Estimated by a model fitted to DFT

Task: estimate the ML-HSE06 result for a Te–W defect pair (Te_O–W_Hf) in monoclinic HfO2 [P21/c, No. 14].
Answer: binding energy (positive if they attract) (Fermi level at the conduction band's bottom) 1.41 eV